Surrogate-model predictions for possibly hypothetical materials (not calculations):

We ran ML-r²SCAN on SrNaBO₃ (C2/m) (remark: without LO-TO splitting) and found that its highest-frequency Γ mode without LO–TO splitting is 1275 cm^-1.